Machine-learning estimates, not calculations

surrogate HSE06 run on magnesium monoxide, iodine-niobium pair (I(O)–Nb(Mg)) finished: binding energy (positive if they attract) (Fermi level at the valence band's top) = -1.74 eV
estimated HSE06 run on SiC (F-43m), Cr migration by the vacancy mechanism, 3C, on Si's site, paired with a vacancy of Si, charge +3 finished: migration barrier = 6.37 eV
ML-estimated HSE06 run on monoclinic hafnium(IV) oxide, selenium-cobalt pair (Se(O)–Co(i)) finished: binding energy (positive if they attract) (Fermi level at the conduction band's bottom) = 0.62 eV
surrogate HSE06 run on alpha-aluminum(III) oxide, lithium-magnesium pair (Li(Al)–Mg(Al)) finished: binding energy (positive if they attract) (between neutral defects) = 0.87 eV
ML-HSE06 run on cubic yttrium sesquioxide (Ia-3), boron-silicon pair (B(Y)–Si(Y)) finished: binding energy (positive if they attract) (Fermi level at the conduction band's bottom) = 0.81 eV
ML-predicted HSE06 run on diamond cubic Si (Fd-3m), Zn on Si's site next to interstitial N (remark: shallow levels aren't counted) finished: transition level below conduction band (+1/0) = 0.86 eV
ML-estimated HSE06 run on germanium, germanium-lithium pair (Ge(i)–Li(i)) (remark: shallow levels aren't counted) finished: transition level above valence band (+1/-1) = 0.71 eV
ML-estimated HSE06 run on ordered Hf0.5Zr0.5O2 (Pc), calcium-gallium pair (Ca(Zr)–Ga(Hf)), ordered alloy phase finished: binding energy (positive if they attract) (Ca_Zr(0) + Ga_Hf(-1) → Ca_Zr–Ga_Hf(-1)) = 0.85 eV
ML-estimated HSE06 run on h-BN (P63/mmc), In on B's site next to Y on B's site finished: binding energy (positive if they attract) (Fermi level at the conduction band's bottom) = 0.79 eV
ML-predicted HSE06 run on 2H-moly disulfide (P63/mmc), substitutional silicon impurity at the molybdenum site adjacent to vanadium in an interstitial position finished: binding energy (positive if they attract) (Si_Mo(-2) + vanadium_i(+2) → Si_Mo–vanadium_i(0)) = 2.38 eV
ML-HSE06 run on gallium mononitride, yttrium-zinc pair (Y(Ga)–Zn(Ga)) (remark: shallow levels aren't counted) finished: transition level above valence band (0/-1) = 0.4 eV
surrogate HSE06 run on hafnium(IV) silicate (I41/amd), potassium-scandium pair (K(Si)–Sc(Hf)) finished: binding energy (positive if they attract) (Fermi level at the valence band's top) = 0.81 eV